{"compound": "In0.3125Ga0.6875As/Ge on Zn0.25Mg0.75S(001)", "method": "ML-HSE06 + SOC", "remark": "this method failed a lab check", "CBM of the second layer relative to the first layer [eV]": 0.3}
{"compound": "Al2N3Y", "space_group": "Imm2, no. 44", "system": "(010) facet", "method": "ML-r2SCAN", "E_surf [J/m^2]": 1.6}
{"compound": "VAuNi2", "space_group": "P4/mmm", "method": "ML-r2SCAN", "formation enthalpy [eV/atom]": -0.1}
{"compound": "Be12O15Sn2", "space_group": "P3m1, no. 156", "method": "ML-HSE06", "predicted electronic band gap [eV]": 3.9}